Estimates, from a fitted model

Table. ML-estimated band gap E_g [electron volts].
CdS0.9Te0.1, 2.13
Pb3Se3ClO8, 3.64
Nd3Si0.7Ge0.3Se6Cl, 2.06
Ba4Zn2Ge2As8Si, 0.82
Ho4Co0.06Al1.94O9, 5.41
BaAgSbO3, 2.79
NaN0.3C0.7, 3.39
Bi4Br0.01Cl0.99I3O4, 1.79
Ag3SBr0.2I0.8, 1.04
BAs0.08P0.92, 2.10
MnFeGeO4, 2.82
Ge0.1Sn0.9O2 (space group P42/mnm), 3.81
La0.82Y0.18H3, 2.07
Nb2KBO7, 3.70
Sb2Se2.19S0.81, 1.25
YCuP2Se6, 1.83
BaZrS0.45Se2.55, 1.31
Ag6AsS5Br, 1.39
Tl0.8In0.9Sn0.1Se2, 1.74
Rb0.39K0.61GeBr3 (space group Pna21), 2.84
Ca3Si0.67Ge0.33O, 0.83
CsTi0.77W1.23O6, 3.24
hexagonal RuYO3 (space group P6_3cm, hexagonal), 0.78
CdGe0.95Ti0.05P2, 1.65